Fm-3m Rb2S(110) on P42/mnm TiO2(100) by ML-r2SCAN+rVV10 (remark: this method failed a lab check) → work of separation 0.63 J/m²
Fm-3m CaS(100) on C2/m CuAl(001) by ML-r2SCAN+rVV10 (remark: this method failed a lab check) → work of separation 1.09 J/m²
orthorhombic SrSn (001) covered by rhombohedral Sb (0001), lattice match 4 by ML-r2SCAN+rVV10 (remark: this method failed a lab check) → work of separation 0.64 J/m²
tetragonal Ti5Si4 (101) covered by cubic Y2Ti2O7 (110) by ML-r2SCAN+rVV10 (remark: this method failed a lab check) → work of separation 1.73 J/m²
hexagonal BaAg5 (11-21) covered by tetragonal Cu2ZnGeS4 (110) by ML-r2SCAN+rVV10 (remark: this method failed a lab check) → work of separation 1.33 J/m²
R-3 BaSnF6(10-10) on F-43m InSb(100) by ML-r2SCAN+rVV10 (remark: this method failed a lab check) → work of separation 0.35 J/m²
rhombohedral Sr3P2O8 (01-12) covered by monoclinic Cu2SiSe3 (010), lattice match 2 by ML-r2SCAN+rVV10 (remark: this method failed a lab check) → work of separation 0.87 J/m²
hexagonal SrIn2P2 (0001) covered by cubic InSb (110) by ML-r2SCAN+rVV10 (remark: this method failed a lab check) → work of separation 1.28 J/m²